cubic NaCl (110)/tetragonal Cu₂ZnSnSe₄ (001) heterojunction, fit 2 by ML-r2SCAN+rVV10 with HSE06 band edges → VBO (NaCl − Cu₂ZnSnSe₄) -3.32 eV